Estimates from a network trained on simulations for known or invented materials (not simulated directly):

compound & space group & theory & effective mass of holes [mₑ] \\
\hline
monoclinic BiLaO$_{3}$ & No. 14 & ML-r2SCAN & 2.42 \\
trigonal Cs$_{2}$Cu$_{3}$Hf$_{3}$S$_{9}$Tl & No. 147 & ML-r²SCAN+rVV10 & 1.14 \\